Approximate values from a learned model for real and hypothetical materials.

Compound, Theory, Remark, Interfacial work of separation [J m-2]
Im-3m K(100) on Immm Na2PtO2(001), ML-r2SCAN+rVV10, this method failed a lab check, 0.39
Fm-3m Pt(111) on P4/nmm BiOF(001), ML-r2SCAN+rVV10, this method failed a lab check, 0.71
I-4 Zr3Te(100) on I-42d MgGeAs2(001), ML-r2SCAN+rVV10, this method failed a lab check, 2.84
hexagonal MoS2(0001)/SrAgP(10-10) interface, ML-r2SCAN+rVV10, this method failed a lab check, 0.45
Imma BaAg2(011) on F-43m GaAs(110), ML-r2SCAN+rVV10, this method failed a lab check, 1.03
RbHoSe2(0001)/CuInS2(110) interface, ML-r2SCAN+rVV10, this method failed a lab check, 0.30
Mg(0001)/RuGa2(010) interface, ML-r2SCAN+rVV10, this method failed a lab check, 2.21
I41/amd TiO2(101) on Pmc21 AlInN2(100) [wurtzite (11-20)], ML-r2SCAN+rVV10, this method failed a lab check, 1.68
CaF2(110)/CoCr2O4(100) interface, ML-r2SCAN+rVV10, this method failed a lab check, 1.25
WSi2(001)/Sr2Ge(001) interface, ML-r2SCAN+rVV10, this method failed a lab check, 1.74
Sn(100)/Te2SO7(010) interface, ML-r2SCAN+rVV10, this method failed a lab check, 0.18
"In4Sn3O12(001)/Er2O2Se(0001) interface, coincidence cell 3", ML-r2SCAN+rVV10, this method failed a lab check, 1.77
NbB2(10-11)/Ca2SnO4(010) interface, ML-r2SCAN+rVV10, this method failed a lab check, 2.05
"Li(110)/Pd(110) interface, coincidence cell 3", ML-r2SCAN+rVV10, this method failed a lab check, 3.25
Pm-3m ScF3(100) on Pnma BaCeO3(010), ML-r2SCAN+rVV10, this method failed a lab check, 1.52
hexagonal MoS2(0001)/Pt2Si(101) interface, ML-r2SCAN+rVV10, this method failed a lab check, 0.77